Neural-network predictions for possibly hypothetical materials (not calculations):

[ML-r2SCAN with HSE06 band edges] Sc₂Pt/Ge(001) metal-semiconductor junction (remark: this method failed a lab check): electron barrier = 0.25 eV
[ML-r2SCAN+rVV10] bilayer AlNi (remark: this method failed a lab check): work of separation = 0.414 J/m²
[ML-r²SCAN] Nb3Cu on amorphous HfSiO4 (remark: a learned potential made the glass; this method failed a lab check): effective work function = 4.11 eV
[ML-r²SCAN] amorphous Zr₀.₅₅Hf₀.₃₄Nb₀.₁₁O₂.₀₅₅ (remark: a learned potential made the glass): static dielectric constant = 22.4